Machine-learning estimates, not calculations

Crystal & Functional & Remark & Work of separation [J m⁻²] \\
\hline
Im-3m Li(100) on P6/mmm ZrB2(11-20) & ML-estimated r²SCAN+rVV10 & - & 2.35 \\
Nb(110) on NdPt₂(110) & ML-estimated r²SCAN+rVV10 & - & 3.85 \\
Ru(0001) on HfS₂(0001) & ML-estimated r²SCAN+rVV10 & this method failed a lab check: work of separation & 1.51 \\
Pm-3m HoRh(110) on Ibam Ti6Ge5(011) & ML-estimated r²SCAN+rVV10 & - & 2.86 \\
Sb(0001) on ScAl₃N₄(010) [wurtzite (11-20)] & ML-estimated r²SCAN+rVV10 & this method failed a lab check: work of separation & 0.52 \\
WC(112̄0) on Nb₃Si(110) & ML-estimated r²SCAN+rVV10 & - & 5.56 \\
CoSi(111) on Na(111) & ML-estimated r²SCAN+rVV10 & - & 1.78 \\
Fd-3m Si(111) on Cmcm CaSO4(001) & ML-estimated r²SCAN+rVV10 & - & 0.67 \\
YIr₂(111) on MgAg(111) & ML-estimated r²SCAN+rVV10 & - & 3.21 \\
Hf₅Al₃N(101̄0) on AcH₂(110) & ML-estimated r²SCAN+rVV10 & - & 1.3 \\
CoGe(100) on V₃Sn(100) & ML-estimated r²SCAN+rVV10 & - & 3.99 \\
CuAl₂(101) on LiO(101̄0) & ML-estimated r²SCAN+rVV10 & this method failed a lab check: work of separation & 4.56 \\
CaMg₂Sb₂(0001) on Si(111) & ML-estimated r²SCAN+rVV10 & - & 1.54 \\
TbAsO₄(100) on AgI(110) & ML-estimated r²SCAN+rVV10 & - & 0.47 \\
LuNiSb(110) on CuGaTe₂(110) & ML-estimated r²SCAN+rVV10 & - & 1.81 \\
CoSi(110) on Ni₂Si(001) & ML-estimated r²SCAN+rVV10 & - & 3.53 \\